| Crystal | Space group | System | Method | Remark | Result |
|---|---|---|---|---|---|
| amorphous Mo83Si14Ta3 oxide | - | - | ML-r2SCAN+rVV10 | a learned potential made the glass | Young's modulus 42.5 GPa |
| monolayer PtSe2 on ZrC(100) | - | - | ML-r2SCAN+rVV10 | - | unrelaxed interfacial cleavage energy 0.78 J/m^2 |
| La3YO6 | R-3 | - | ML-r2SCAN, quasi-harmonic to first order | - | αV/3 at room temperature (r2SCAN) 7.1 10⁻⁶/K |
| amorphous La19.6Nb6.5Hf5.8Bi4.3O63.8 | - | - | ML-r2SCAN with HSE06's shift | a learned potential made the glass; this method failed a lab check | predicted Eg (Tauc) 4.14 eV |
| AlGaAs (Al fraction 0.8125)/InAs heterojunction (substrate: GaAs(001)) | - | - | ML-HSE06 with spin–orbit coupling | this method failed a lab check | ΔEv (Al0.8125Ga0.1875As relative to InAs) -0.78 eV |
| orthorhombic V2MoO8 (010) grown on olivine-type Ca2GeO4 (101) | - | - | ML-r2SCAN+rVV10 with HSE06 band edges | - | ΔEv (V2MoO8 relative to Ca2GeO4) -0.20 eV |
| SrIn2Ag3Sn2BiTe9 | P21/m | evaluated at temperature T = 300 K | ML-r2SCAN+rVV10 | - | κL (isotopically pure) 0.45 W m-1 K-1 |
| TaBO4 | I41/a | - | ML-r²SCAN | - | bulk modulus B 307 GPa |
| Y3Zr13Al8N7 | P-3m1 | (10-10) surface | ML-r²SCAN | - | ΔE_H* (r2SCAN) -0.98 eV |
| HfO2–largely disordered Hf3Ru interface, with 2 interfacial O atoms per nm² | - | - | ML-r²SCAN | a learned potential made the glass | work of separation with slabs frozen at the interface geometry 4.07 J/m^2 |
| Ca3Mn2Ti5N10 | P-1 | - | ML-r²SCAN | - | formation energy from the elements -1.49 eV/atom |
| PbScY9Hf(BO3)12 (0001) surface | P3 | - | ML-r²SCAN | - | E_surf 0.99 J/m^2 |
| Ti3Cr3Al2 | Ia-3d | - | ML-r2SCAN, quasi-harmonic to first order | - | αV/3 at room temperature (r2SCAN) 10.0 10⁻⁶/K |
| GeTeO4 (110) surface | P-1 | - | ML-r²SCAN | - | ionization potential 6.79 eV |
| Cr (110) on a lithium metasilicate-structured Li2SiO3 (100) substrate | - | - | ML-r2SCAN+rVV10 with HSE06 band edges | - | Schottky barrier height for electrons 2.49 eV |
| TiNb2C | I-4m2 | - | ML-r²SCAN | - | bare plasma frequency ωpl 3.59 eV |
| In0.5Ga0.5As0.1875P0.8125/AlGaP (Al fraction 0.5) heterojunction (substrate: GaAs(110)) | - | - | ML-HSE06 with spin–orbit coupling | this method failed a lab check | ΔEc (Al0.5Ga0.5P relative to In0.5Ga0.5As0.1875P0.8125) -0.03 eV |
| SiO2/HfO2 (amorphous, dipole layer: Tb oxide, cation dose: 10.9×10¹⁴/cm²) | - | - | ML-r²SCAN | a learned potential made the glass; this method failed a lab check; the HfO2 is largely crystalline | ΔVt -0.410 V |
| Pm-3m LaCd(100) on I-42m Zr3GeO8(001) | - | - | ML-r2SCAN+rVV10 with HSE06 band edges | this method failed a lab check | Schottky barrier height for electrons 1.00 eV |
| amorphous gallium-arsenic-selenium (6 at.% Ga, 17 at.% As and 77 at.% Se) | - | - | ML-r2SCAN+D3 | a learned potential made the glass | formation energy -0.04 eV/atom |
| CaZnP2O7 | C2 | - | ML-r2SCAN and HSE06 | - | ε_inf 2.75 |
| KBiSe2 | P41212 | - | ML-HSE06 with spin-orbit coupling | - | predicted Eg 1.16 eV |
| GaN covered by Ba0.6Ta0.4O1.6 | - | - | ML-r2SCAN with hybrid band edges | a learned potential made the glass; this method failed a lab check | ΔEc (Ba0.6Ta0.4O1.6 relative to GaN) 1.78 eV |
| TbTiVN4 | P4mm | - | ML-PBEsol | - | electron-phonon resistivity at 300 K 48 μΩ·cm |